Ba3SrTa2O9 in P-1 | ML-HSE06 | electronic dielectric constant: 3.78
Ce2N2Te in I4/mmm | ML-r²SCANh | electronic dielectric constant: 12.1